# Output of a DFT surrogate for materials that may not exist

amorphous silicon tantalum aluminum oxynitride (Si0.84Ta0.14Al0.02O1.524N0.357) by an ML model of a learned potential -> mass density 3.18 g/cm³
Ga(010)/MgWO4(010) interface by ML-r²SCAN+rVV10 with HSE06 band edges -> n-SBH 0.85 eV
CaSnO3/KTa0.75Sb0.25O3 on PrScO3(001) by an ML model of a dielectric-dependent hybrid with spin–orbit coupling (remark: this method failed a lab check) -> conduction band step from CaSnO3 to KTa0.75Sb0.25O3 -0.23 eV
NbGe3 (No. 221) by ML-r²SCAN, from the Fermi surface -> direction-averaged plasma frequency 7.52 eV
Ta4Cr3Fe (No. 123) by ML-r2SCAN -> unscreened plasma frequency 4.78 eV
CaZrGa3 (No. 63) by ML-r2SCAN -> E_f -0.60 eV atom⁻¹
SPdAl (Pnma), (100) surface by ML-r2SCAN -> surface energy γ 0.50 J/m²
Pd(001)/Ta2C(0001) interface by ML-r²SCAN+rVV10 (remark: this method failed a lab check) -> work of separation (WoS) 5.71 J/m²
AcSb2As2 (No. 9) by ML-r²SCAN+rVV10 -> predicted energy band gap 0.00 eV
CuBr(110) [F-43m]/Si(100) [Fd-3m] heterostructure by ML-r²SCAN+rVV10 with HSE06 band edges -> valence band step from Si to CuBr -0.51 eV
stack of two PtI4 monolayers by ML-r²SCAN+rVV10 (remark: this method failed a lab check) -> interlayer separation energy 0.267 J/m²
amorphous Sb44Y41Al15 oxide by ML-r2SCAN (remark: a learned potential made the glass) -> form. energy -2.74 eV atom⁻¹
MoNbRuSb (No. 216) by ML-HSE06 -> predicted energy band gap 0.00 eV
amorphous Si40Y33Ni27 oxynitride with 20% N by ML-r²SCAN with HSE06's shift (remark: a learned potential made the glass; this method failed a lab check) -> predicted Tauc gap 4.16 eV
Yb3Ge5/6H-SiC(0001) Schottky junction by ML-r²SCAN with HSE06 band edges (remark: this method failed a lab check) -> n-SBH 0.97 eV
KCr3S5 (No. 12), (010)-oriented surface, from the bulk band edges by ML-r²SCAN+rVV10 -> ionisation energy 5.30 eV
Be(SeH)2 (No. 43), (010)-oriented surface by ML-r2SCAN -> ionisation energy 6.06 eV
SrSb2Te4 (No. 62), (100)-oriented surface by ML-r²SCAN+rVV10 -> ionisation energy 4.66 eV
Sr3BCAsCl2 (No. 2), (100)-oriented surface, from the bulk band edges by ML-HSE06 -> ionisation energy 4.17 eV
Ir2CuIn4 (No. 166) by ML-r2SCAN -> unscreened plasma frequency 5.23 eV
amorphous N48Ga35Hf17 oxide by ML-r²SCAN with HSE06's shift (remark: a learned potential made the glass; this method failed a lab check) -> predicted Tauc gap 4.45 eV
carbon (No. 194), dilute substitutional fluorine atom by ML-r²SCAN+rVV10 -> ΔH_sol (elemental solute reference) 4.60 eV
CuMgInTe3 (No. 21), T/K = 300 by ML-r²SCAN+rVV10 -> isotopically pure lattice thermal conductivity 6.2 W m-1 K-1
amorphous Zr45Ba36Y19 oxide by ML-r²SCAN+rVV10 (remark: a learned potential made the glass) -> energy of formation from the elements -3.54 eV atom⁻¹
CaTa on amorphous ZrO2 by ML-r2SCAN (remark: a learned potential made the glass; this method failed a lab check) -> eWF 3.54 eV
Ca5Pt2Ga (No. 140), Ga/Pt site exchange, charge: 0 by ML-r2SCAN -> total energy change on exchanging the positions of two nearby atoms 0.67 eV
ReSi/AlN(10-10) Schottky junction by ML-r²SCAN with HSE06 band edges (remark: this method failed a lab check) -> n-SBH 2.32 eV
SnNb2Al (Cmmm), (112) surface by ML-r2SCAN -> E_vac − EF 4.28 eV
Mg4Ti2GaNiGe (No. 51) by ML-r2SCAN -> shear modulus of elasticity 48.0 GPa
junction between InP and GaAs1−xPx (x = 0.375) on a (110) GaAs substrate by ML-HSE06 with spin–orbit coupling (remark: this method failed a lab check) -> conduction band step from InP to GaAs0.625P0.375 0.24 eV
Ge2Sb2Te5(0001) [P-3m1]/BaS3(100) [P-42_1m] heterostructure by ML-r²SCAN+rVV10 with HSE06 band edges -> valence band step from BaS3 to Ge2Sb2Te5 1.23 eV
TaTi3Ir3RuO16 (P-421m) by ML-r2SCAN -> predicted energy band gap 0.00 eV